Estimates, from a fitted model

For each compound: ML-estimated E_g [eV]; ML-estimated Young modulus [GPa]; ML-estimated average atomic volume [Å³]; ML-estimated ΔH_f [eV/at.]
EuRbBr₃ is 2.96, 22, 38.2, -2.26
Sr₂NbBO₆ is 3.74, 140, 13.01, -3.14
EuSiAg2S4 is 2.27, 50, 21.8, -1.05
KPPbO₄ is 4.45, 53, 15.51, -2.23
Rb₂Nd₂Ti₃O₁₀ is 3.39, 160, 13.55, -3.28
BIr₂Te₃.₉S₀.₁ is 0.53, 70, 22.6, -0.23
KYSnS4 is 2.52, 37, 27.0, -1.45
ReMoS₄ is 1.26, 90, 17.70, -0.75
Fe₂SmP₃Se₁₂ is 1.32, 38, 24.9, -0.49
Yb₁.₈₅Sm₀.₁₅S₃ is 2.01, 80, 22.6, -2.18
CuSeO4 is 2.68, 76, 12.29, -0.82
TiScNO₂ is 2.09, 270, 10.68, -2.93
KSiAsO₅ [#55] is 5.30, 120, 13.28, -2.32
Sb₂.₉₂As₀.₀₈IO₄ is 2.54, 42, 20.4, -1.26
Ag2Hg7N8Cl6 is 2.54, 30, 20.7, 0.04
CuF₀.₀₂Cl₁.₉₈ is 2.35, 23, 21.9, -0.76